Estimated by a model fitted to DFT

At the estimated hybrid DFT (HSE06) level, As on Hf's site next to Ta on Hf's site in HfO2 (space group Pca21) (remark: shallow levels aren't counted) shows a charge-state transition level (-3/-2) referenced to the VBM of 5 eV.